Surrogate-model predictions

P21/m ZrTe3 (001)/P4mm BaTiO3 (110) interface; ML-estimated r²SCAN+rVV10 (remark: this method failed a lab check: work of separation); ideal work of separation (W_sep) 0.5 J m⁻²
P63/mmc Co (0001)/P4/mmm FePd (101) interface; ML-estimated r²SCAN+rVV10; ideal work of separation (W_sep) 3.9 J m⁻²
V (110)–CdF2 (111) interface; ML-estimated r²SCAN+rVV10 (remark: this method failed a lab check: a work of adhesion's change between two substrates); separation work 2.3 J m⁻²
P4/mmm CoPt (100)/P4/mmm FeNi (001) interface; ML-estimated r²SCAN+rVV10; ideal work of separation (W_sep) 5.3 J m⁻²
Fm-3m Au (111)/P63/mmc TiSe (10-10) interface; ML-estimated r²SCAN+rVV10; ideal work of separation (W_sep) 1.2 J m⁻²
Fd-3m Bi2Ir2O7 (111)/Pm-3n Nb3Sn (111) interface; ML-estimated r²SCAN+rVV10; ideal work of separation (W_sep) 3.8 J m⁻²
P6/mmm AlB2(0001) on P63mc CdS(10-10); ML-estimated r²SCAN+rVV10 (remark: this method failed a lab check: work of separation); ideal work of separation (W_sep) 0.8 J m⁻²
Fm-3m ZrC (100)/R-3m NaInS2 (10-11) interface; ML-estimated r²SCAN+rVV10 (remark: this method failed a lab check: work of separation); ideal work of separation (W_sep) 0.5 J m⁻²
Fm-3m Co2MnSn(100) on I-42d CdSnAs2(100); ML-estimated r²SCAN+rVV10 (remark: this method failed a lab check: work of separation); ideal work of separation (W_sep) 2.6 J m⁻²
I4/m Ba2CaWO6 (110)/I4/mmm Ba2SnO4 (001) interface; ML-estimated r²SCAN+rVV10; ideal work of separation (W_sep) 2.1 J m⁻²
P6/mmm AlB2(10-12) on F-43m GaN(110); ML-estimated r²SCAN+rVV10 (remark: this method failed a lab check: work of separation); ideal work of separation (W_sep) 2.1 J m⁻²
Al3Sc (111)–Mg-ended MgB2 (0001) interface; ML-estimated r²SCAN+rVV10 (remark: this method has passed no lab check, and failed one on pairs that react); separation work 2 J m⁻²